Calculated results with some random noise added

- crystalline InGaZnO4, with Ga and Zn ordered in rows, 1NN complex of F at an interstitial site with Li on the Zn sublattice: approximate HSE06 (remark: Li_Zn–F_i can rearrange into a lower defect; F_i(+1) can rearrange into a lower defect; F_i can rearrange into a lower defect) fixed-charge binding energy for Li_Zn(0) + F_i(+1) → Li_Zn–F_i(+1) 0.52 eV
- monoclinic HfO2 (P21/c), Ba on Hf's site next to Ca on Hf's site: approximate HSE06 (remark: the host may rearrange around Ba_Hf–Ca_Hf(-2); the host may rearrange around Ba_Hf(0)) complex binding energy, Ba_Hf(0) + Ca_Hf(-2) → Ba_Hf–Ca_Hf(-2) 0.91 eV
- bixbyite In2O3, Mo_In substitutional defect and an interstitial O atom side by side: approximate HSE06 binding energy (positive if they attract) (Mo_In(+1) + O_i(0) + e⁻ → Mo_In–O_i(0)) 2.21 eV